Estimates for ideal, clean interfaces

Calculations on a tetragonal Ba2Nb5O9(001)/hexagonal ScB2(10-11) junction with ML-estimated r²SCAN+rVV10 yield a W_sep of 1.87 J/m2.